Formula	Space group	Case	Theory	Remark	Result
SrGa2	P6/mmm, #191	V(Sr)^{0} defect, Sr-rich	ML-DFT-r2SCAN	-	formation energy 3.44 eV
SrZr on amorphous Al2O3	-	-	ML-DFT-r2SCAN	a learned potential made the glass; this method failed a lab check	WF_eff 3.27 eV
Hf5Al6Re4Pd2W	F-43m, #216	-	ML-DFT-r2SCAN	-	shear elastic modulus 89 GPa
Sr2N2Cl	C2/c, #15	-	ML-DFT-r2SCAN	-	CBM effective mass 1.30 mₑ
In0.6875Al0.3125As/In0.25Al0.25Ga0.5As heterojunction on a (001) InAs substrate	-	-	ML-HSE06 + spin-orbit coupling	this method failed a lab check	electron barrier from In0.6875Al0.3125As into In0.25Al0.25Ga0.5As 0.02 eV
Ba2Cr8P2Se8O33	C2/c, #15	-	ML-DFT-HSE06	-	ion-clamped dielectric constant 3.56
C2H6N4KO4P	C2/c	-	ML-r2SCAN+rVV10	-	shear elastic modulus 10.9 GPa
cubic Ni3B7O13Cl	-	(311)-oriented surface, from the bulk band edges	ML-DFT-HSE06	-	ionisation energy 8.56 eV
ZnSe0.875Te0.125/In0.3125Ga0.6875As heterojunction on a (001) InP substrate	-	-	ML-HSE06 + spin-orbit coupling	this method failed a lab check	electron barrier from ZnSe0.875Te0.125 into In0.3125Ga0.6875As -0.58 eV
RaMg6Tl4Bi6Se22	F222	-	ML-DFT-r2SCAN	-	high-frequency dielectric constant ε_∞ (r2SCAN) 9.6
Na2HgGeSe4	Pc, #7	V(Hg)^{0} defect, Hg-rich	ML-DFT-r2SCAN	-	formation energy 2.13 eV
non-crystalline phosphorus-tellurium-selenium (12 at.% P, 56 at.% Te and 32 at.% Se)	-	-	ML-r2SCAN with HSE06's shift	a learned potential made the glass; this method failed a lab check	estimated Tauc optical gap 0.68 eV